Values estimated by a neural network (not simulated directly).

- AlIn4GaAs2P4 [I-4m2]: ML-DFT (r2SCAN) clamped-ion permittivity ε∞ computed with the r2SCAN functional 9.9
- monoclinic Hg4O4Si [C2/c]: ML-DFT (r2SCAN) clamped-ion permittivity ε∞ computed with the r2SCAN functional 5.77
- monoclinic AgBiCl6K [C2]: ML-DFT (r2SCAN) clamped-ion permittivity ε∞ computed with the r2SCAN functional 3.72
- trigonal AgCl15K2Sn6 [P3121]: ML-hybrid DFT (HSE06) electronic part of the relative permittivity (εel) 3.81
- tetragonal BCu2GaSe4 [I-4]: ML-DFT (r2SCAN) electronic part of the relative permittivity (εel) 9.0
- monoclinic Hf12O23 [Cm]: ML-PBE0 electronic part of the relative permittivity (εel) 4.38
- rhombohedral Cu3FeNa4O8 [R-3m]: ML-HSE06, on the structure from r²SCAN+U electronic part of the relative permittivity (εel) 5.58
- triclinic As6Er2Mg3Sb2Si2 [P-1]: ML-DFT (r2SCAN) electronic part of the relative permittivity (εel) 13.5
- triclinic Cl3Mg2S2 [P-1]: ML-hybrid DFT (HSE06) electronic part of the relative permittivity (εel) 3.13
- orthorhombic Cl2Sr [Pbca]: ML-DFT (r2SCAN) clamped-ion permittivity ε∞ computed with the r2SCAN functional 2.86
- monoclinic BCsP2Rb2 [Cc]: ML-hybrid DFT (HSE06) electronic part of the relative permittivity (εel) 3.95
- monoclinic CuS4Sc2 [P21/c]: ML-DFT (r2SCAN) electronic part of the relative permittivity (εel) 9.1
- trigonal NaS2Tm [P-31c]: ML-hybrid DFT (HSE06) electronic part of the relative permittivity (εel) 4.63
- triclinic B2CdInLiS6 [P-1]: ML-DFT (r2SCAN) clamped-ion permittivity ε∞ computed with the r2SCAN functional 4.97
- monoclinic Cd4O8SiTi [P21/c]: ML-r²SCAN+U and HSE06 electronic part of the relative permittivity (εel) 3.99
- hexagonal LiSSeV [P63mc]: ML-DFT (r2SCAN) clamped-ion permittivity ε∞ computed with the r2SCAN functional 12.2
- Al2Cr3GaP2Se4S9 [P21]: ML-hybrid DFT (HSE06) electronic part of the relative permittivity (εel) 6.07
- rhombohedral F6SrTi [R-3]: ML-DFT (r2SCAN) electronic part of the relative permittivity (εel) 2.14
- tetragonal AsCu2LiSe4 [I-42m]: ML-r²SCAN and HSE06 electronic part of the relative permittivity (εel) 9.6
- Gd(SeO4)F [C2/m]: ML-DFT (r2SCAN) electronic part of the relative permittivity (εel) 2.81
- rhombohedral BaK2SiTe5 [R-3m]: ML-DFT (r2SCAN) clamped-ion permittivity ε∞ computed with the r2SCAN functional 6.48
- monoclinic O7PuSTe [P21/c]: ML-hybrid DFT (HSE06) electronic part of the relative permittivity (εel) 3.65
- monoclinic C16H12CoN2O4 [Cc]: ML-hybrid DFT (HSE06) electronic part of the relative permittivity (εel) 2.97
- orthorhombic BiCa2GaS5 [Cmc21]: ML-DFT (r2SCAN) electronic part of the relative permittivity (εel) 6.67